According to ML-r²SCAN+rVV10 with HSE06 band edges, cubic cesium lead bromide (100)/barium zinc oxysulfide (010) has a VBO (CsPbBr3 − BaZnOS) of 1.07 eV.
According to ML-r²SCAN+rVV10 with HSE06 band edges, Na3AgO2(001)/tetragonal barium titanate (110) has a VBO (Na3AgO2 − BaTiO3) of 2.11 eV.